Q: What does ML-hybrid DFT (HSE06) give for HfZrCu2Ge4 (space group P4mm)?
A: The estimated band-gap energy is 0.00 eV.

Task: estimate the ML-hybrid DFT (HSE06) result for Cu5O10P2 (space group P4212, no. 90).
Answer: estimated band-gap energy 3.45 eV

Q: What does ML-hybrid DFT (HSE06) give for MgRu2B2 (magnesium ruthenium boride) (space group P4/mbm, no. 127)?
A: The estimated band-gap energy is 0.00 eV.

Q: What does ML-hybrid DFT (HSE06) give for MoSi2O7 (space group P2/c)?
A: The estimated band-gap energy is 4.20 eV.

Q: What does ML-hybrid DFT (HSE06) give for La2ScInO (space group P-3m1)?
A: The estimated band-gap energy is 0.00 eV.

Task: estimate the ML-hybrid DFT (HSE06) result for B6OsO12 (space group R-3).
Answer: estimated band-gap energy 1.82 eV

Task: estimate the ML-hybrid DFT (HSE06) result for HgUO8Se2 (space group C2/m, no. 12).
Answer: estimated band-gap energy 3.92 eV

Task: estimate the ML-GW (G₀W₀@r²SCAN) result for TiSc2O5 (space group P21/c).
Answer: estimated band-gap energy 5.23 eV